Crystal, Space group, Theory, Absorptive part of the interband relative permittivity at 0.5 eV
Sn6Ge2BiSb3Au4, Cm, ML-r²SCAN+rVV10, 80
Pd4SnSb3, "Pmm2, No. 25", ML-r2SCAN meta-GGA, 77
AuInGa, F-43m, ML-r2SCAN meta-GGA, 46
V5GaSn3, "P6_3/mcm, No. 193", ML-r2SCAN meta-GGA, 47
LiW10S6N3, "Pm-3m, No. 221", ML-r2SCAN meta-GGA, 42
Ta3N2, "R-3m, No. 166", ML-r²SCAN+rVV10, 32
Zn12Ga3Ag5Pt4, R3m, ML-r2SCAN meta-GGA, 117
U13Cu3SbS7, P-3m1, ML-r2SCAN meta-GGA, 72